ML-DD-RSH-CAM predicts that an aluminum-site vacancy (V_Al) in titanite-type CaAlSiO4F (remark: further charges may be stable) has a (1+/0) thermodynamic transition level above the valence band edge of 1.98 eV. ML-r2SCAN with HSE06 band edges gives a selenium-for-antimony substitution (Se_Sb) in NbOsSb (niobium osmium antimonide) in F-43m (remark: further charges may be stable) a (1+/0) thermodynamic transition level above the valence band edge of 1.02 eV. ML-r2SCAN with HSE06 band edges predicts that an oxygen-site vacancy (V_O) in calcium scandium oxide in Imma (remark: further charges may be stable) has a (1+/0) thermodynamic transition level above the valence band edge of 4.12 eV. ML-r2SCAN with HSE06 band edges predicts that Ge on Ga's site in Ga27As26N in P1 (remark: further charges may be stable) has a (1+/0) thermodynamic transition level above the valence band edge of 1.05 eV. ML-DFT-HSE06 predicts that a chromium-for-tin substitution (Cr_Sn) in In4Sn3O12 (indium tin oxide) in P1 (remark: further charges may be stable) has a (1+/0) thermodynamic transition level above the valence band edge of 1.28 eV. ML-r2SCAN with HSE06 band edges predicts that a nitrogen-for-oxygen substitution (N_O) in gallium sesquioxide in C2/m (remark: further charges may be stable) has a (1+/0) thermodynamic transition level above the valence band edge of 1.47 eV. ML-r2SCAN with HSE06 band edges gives a calcium-on-oxygen antisite (Ca_O) in Ca6ScAlCd2O11 in P-4 (remark: further charges may be stable) a (1+/0) thermodynamic transition level above the valence band edge of 3.36 eV. ML-r2SCAN+rVV10 with HSE06 band edges gives O on S's site in TiS2 in R-3m (remark: further charges may be stable) a (1+/0) thermodynamic transition level above the valence band edge of 0.01 eV. ML-r2SCAN with HSE06 band edges predicts that an oxygen-site vacancy (V_O) in Ba18NiHf8O36 (barium nickel hafnium oxide) in I4/mmm (remark: further charges may be stable) has a (1+/0) thermodynamic transition level above the valence band edge of 2.02 eV. ML-DD-RSH-CAM gives an interstitial hydrogen atom (H_i) in copper aluminum dioxide in P6_3/mmc (remark: further charges may be stable) a (1+/0) thermodynamic transition level above the valence band edge of 1.14 eV. ML-DFT-HSE06 gives an iodine-for-oxygen substitution (I_O) in Cs2PbZnO4 (cesium lead zinc oxide) in Pc (remark: further charges may be stable) a (1+/0) thermodynamic transition level above the valence band edge of 2.09 eV. ML-DFT-HSE06 predicts that Gd on Sr's site in SrYCu2O5 in P4/mmm (remark: further charges may be stable; 4f levels left out) has a (1+/0) thermodynamic transition level above the valence band edge of 1.06 eV. ML-r2SCAN with HSE06 band edges predicts that a silver-for-mercury substitution (Ag_Hg) in Hg2P2O7·2H2O in P-1 (remark: further charges may be stable) has a (1+/0) thermodynamic transition level above the valence band edge of 0.55 eV. ML-DFT-HSE06 predicts that the selenium self-interstitial (Se_i) in disodium selenide in Fm-3m (remark: further charges may be stable) has a (1+/0) thermodynamic transition level above the valence band edge of 0.49 eV. ML-r2SCAN with HSE06 band edges gives a germanium-site vacancy (V_Ge) in magnesium germanium diphosphide in I-42d (remark: further charges may be stable) a (1+/0) thermodynamic transition level above the valence band edge of 0.52 eV. ML-r2SCAN with HSE06 band edges predicts that Al on Mg's site in MgZn7O8 in Cm (remark: further charges may be stable) has a (1+/0) thermodynamic transition level above the valence band edge of 2.80 eV. ML-r2SCAN with HSE06 band edges gives N on O's site in Bi2SiO5 in Cmc21 (remark: further charges may be stable) a (1+/0) thermodynamic transition level above the valence band edge of 0.60 eV. ML-DFT-HSE06 gives a fluorine-for-sulfur substitution (F_S) in ordered CuInSe1.5S0.5 in C2 (remark: further charges may be stable) a (1+/0) thermodynamic transition level above the valence band edge of 0.90 eV. ML-r2SCAN with HSE06 band edges gives a tellurium-on-cadmium antisite (Te_Cd) in CdTe2 (cadmium telluride) in Pnnm (remark: further charges may be stable) a (1+/0) thermodynamic transition level above the valence band edge of 0.10 eV. ML-r2SCAN with HSE06 band edges gives the oxygen self-interstitial (O_i) in SbVO5 in P2_1/c (remark: further charges may be stable) a (1+/0) thermodynamic transition level above the valence band edge of 1.84 eV. ML-r2SCAN+rVV10 with HSE06 band edges gives F on Se's site in Pr3SbSe3 in C2 (remark: further charges may be stable; 4f levels left out) a (1+/0) thermodynamic transition level above the valence band edge of 0.81 eV. ML-r2SCAN+rVV10 with HSE06 band edges gives the arsenic self-interstitial (As_i) in ordered AlAs0.5P0.5 in R3m (remark: further charges may be stable) a (1+/0) thermodynamic transition level above the valence band edge of 1.05 eV. ML-DFT-HSE06 predicts that Ga on Cd's site in Ba3Mn3Cd2GaAgO13 in I-42m (remark: further charges may be stable) has a (1+/0) thermodynamic transition level above the valence band edge of 2.10 eV. ML-r2SCAN with HSE06 band edges predicts that an yttrium-for-cerium substitution (Y_Ce) in Ce2TiO6 (cerium titanium oxide) in P2_1/c (remark: further charges may be stable) has a (1+/0) thermodynamic transition level above the valence band edge of 0.78 eV. ML-DFT-HSE06 gives Cl on O's site in La2MgPtO6 in P21/c (remark: further charges may be stable) a (1+/0) thermodynamic transition level above the valence band edge of 2.28 eV. ML-DFT-HSE06 predicts that an arsenic-site vacancy (V_As) in Sr2MnAs2 (strontium manganese arsenide) in Cmc2_1 (remark: further charges may be stable) has a (1+/0) thermodynamic transition level above the valence band edge of 1.47 eV. ML-r2SCAN with HSE06 band edges gives a sulfur-for-fluorine substitution (S_F) in orthorhombic potassium calcium trifluoride in Pnma (remark: further charges may be stable) a (1+/0) thermodynamic transition level above the valence band edge of 3.48 eV. ML-DFT-HSE06 predicts that Se on Zn's site in BeZnSe2 in R3m (remark: further charges may be stable) has a (1+/0) thermodynamic transition level above the valence band edge of 0.69 eV. ML-DFT-HSE06 gives the oxygen self-interstitial (O_i) in Ba6ZrO8 (barium zirconium oxide) in Fm-3m (remark: further charges may be stable) a (1+/0) thermodynamic transition level above the valence band edge of 0.39 eV. ML-DFT-HSE06 predicts that a tellurium-site vacancy (V_Te) in barium monotelluride in Fm-3m (remark: further charges may be stable) has a (1+/0) thermodynamic transition level above the valence band edge of 2.25 eV. ML-DFT-HSE06 gives the oxygen self-interstitial (O_i) in Ba2Ca6V6SnO25 in P6_5 (remark: further charges may be stable) a (1+/0) thermodynamic transition level above the valence band edge of 1.26 eV. ML-DFT-HSE06 gives Cl on Te's site in SbRhTe in P213 (remark: further charges may be stable) a (1+/0) thermodynamic transition level above the valence band edge of 0.70 eV.